Rough figures, taken from calculations and perturbed at random.

The approximate r²SCAN+rVV10 with HSE06 band edges functional places the conduction band offset Ec(top layer) − Ec(bottom layer) for a bilayer with WTeSe on top of MoSe2 at -0.31 eV.
System: a bilayer with ZrSe2 on top of MoxW1−xTe2 (x = 0.5) (remark: unreliable, as it has next to no gap); functional: approximate r²SCAN+rVV10 with HSE06 band edges; conduction band offset Ec(top layer) − Ec(bottom layer): -1.38 eV.
The approximate r²SCAN+rVV10 with HSE06 band edges data give the conduction band offset Ec(top layer) − Ec(bottom layer) for a bilayer with LaOCl on top of CdCl2 as 1.5 eV.
At the approximate r²SCAN+rVV10 with HSE06 band edges level, the conduction band offset Ec(top layer) − Ec(bottom layer) for a bilayer with MoxW1−xS2 (x = 0.5) on top of WSe2 is about -0.9 eV.
If you need the conduction band offset Ec(top layer) − Ec(bottom layer) for a bilayer with MoSeS on top of BiOBr, approximate r²SCAN+rVV10 with HSE06 band edges gives 0.34 eV.
Entry for MgBr2 on PtSeS: approximate r²SCAN+rVV10 with HSE06 band edges conduction band offset Ec(top layer) − Ec(bottom layer) = 2.20 eV.
In the approximate r²SCAN+rVV10 with HSE06 band edges description of a bilayer with SnS on top of In2Se3-tet, the conduction band offset Ec(top layer) − Ec(bottom layer) is 1.00 eV.
With approximate r²SCAN+rVV10 with HSE06 band edges, the conduction band offset Ec(top layer) − Ec(bottom layer) for a bilayer with PtSe2 on top of Bi2Te2Se is 0.72 eV.
Property: conduction band offset Ec(top layer) − Ec(bottom layer); system: a bilayer with LaOCl on top of ZrNCl; approximate r²SCAN+rVV10 with HSE06 band edges value: 2.20 eV.
As for a bilayer with BN on top of HfSe2, the conduction band offset Ec(top layer) − Ec(bottom layer) with approximate r²SCAN+rVV10 with HSE06 band edges comes out at 3.63 eV.
In the approximate r²SCAN+rVV10 with HSE06 band edges description of a bilayer with MgAl2Se4 on top of MoTe2, the conduction band offset Ec(top layer) − Ec(bottom layer) is 0.6 eV.
